Properties predicted by machine learning for known or invented materials (not first-principles results):

1. rhombohedral Au1 Bi15 Lu16 O48 (space group R3): ML-r²SCAN formation enthalpy -2.47 eV per atom
2. rhombohedral Ag3 P4 (space group R-3m), (10-14) facet: ML-RPBE H adsorption energy (RPBE) -0.26 eV
3. tetragonal V3B2(100)/cubic CsPbF3(110) stack: ML-r²SCAN+rVV10 with HSE06 band edges (remark: this method failed a lab check) Ec − EF at the interface 1.31 eV
4. orthorhombic B4 O7 Sr1 (space group Pnma): ML-r²SCAN static εr 8.8
5. cubic C3 Sc4 (space group I-43d), temperature: 300: ML-r²SCAN directionally averaged lattice thermal conductivity κl at 300 K for a monoisotopic composition (Peierls–Boltzmann equation, r2SCAN) 11.2 W m⁻¹ K⁻¹
6. In0.125Al0.125Ga0.75As0.4375Sb0.5625/In0.4375Al0.5625As0.3125P0.1875Sb0.5 on InP(001): ML-HSE06 + spin-orbit coupling (remark: this method failed a lab check) ΔEv (In0.125Al0.125Ga0.75As0.4375Sb0.5625 relative to In0.4375Al0.5625As0.3125P0.1875Sb0.5) 0.23 eV
7. Mg16Zn8TeSe15S8 (space group P1): ML-r²SCAN predicted band gap 2.86 eV
8. amorphous Sn14Ge15Se71: ML-r²SCAN (remark: a learned potential made the glass) static relative permittivity 10.6
9. amorphous Ga0.51Sc0.49O0.75N0.5: ML-r²SCAN (remark: a learned potential made the glass) formation energy per atom -2.12 eV per atom
10. triclinic C2H9N5O7 (space group P-1): ML-r²SCAN+rVV10 effective mass of electrons 11.7 mₑ
11. ZrB2 on InP(110): ML-r²SCAN specific interfacial energy 1.48 J/m^2
12. In0.9375Ga0.0625As0.75P0.25/In0.1875Al0.75Ga0.0625As heterojunction, coherently strained to (001)-oriented GaAs: ML-HSE06 + spin-orbit coupling (remark: this method failed a lab check) ΔEc (In0.1875Al0.75Ga0.0625As relative to In0.9375Ga0.0625As0.75P0.25) 0.73 eV
13. amorphous Te86S11Si3: ML-r²SCAN (remark: a learned potential made the glass) static relative permittivity 34.2
14. Pm-3m NiAl(110) on I-42m Cu2HgGeS4(110): ML-r²SCAN+rVV10 (remark: this method failed a lab check) interfacial work of separation 1.45 J/m^2
15. tetragonal Sb8 Sr4 Zn3 (space group P4/m), (210) facet: ML-r²SCAN γ_surf 0.51 J/m^2
16. Mg(CH2N5)2·4H2O (space group P-1): ML-r²SCAN+rVV10 predicted band gap 4.34 eV
17. amorphous Ge20Ga13Te67: ML-r²SCAN+rVV10 (remark: a learned potential made the glass) Young's modulus 23.1 GPa
18. W(110) on ScN(001) (rock salt structure): ML-r²SCAN+rVV10 (remark: this method failed a lab check) interfacial work of separation 2.25 J/m^2
19. amorphous Si0.52Al0.31Zr0.17O1.46N0.26: ML-r²SCAN (remark: a learned potential made the glass) static relative permittivity 8.0
20. orthorhombic Ga2 N4 Si1 Zn1 (space group Pmn2_1): ML-r²SCAN electronic dielectric permittivity εel (r2SCAN meta-GGA) 5.03
21. monoclinic B1 In2 Mn1 S6 (space group C2/c): ML-r²SCAN effective mass of electrons 1.84 mₑ
22. amorphous Zr69W19Si12: ML-r²SCAN (remark: a learned potential made the glass) formation energy per atom -0.06 eV per atom
23. orthorhombic Al1 C1 Th3 (space group Cmcm), (001) facet: ML-RPBE H adsorption energy (RPBE) -0.81 eV
24. amorphous Ti43Fe37Ca20: ML-r²SCAN (remark: a learned potential made the glass) mass density (ρ) 4.17 g/cm^3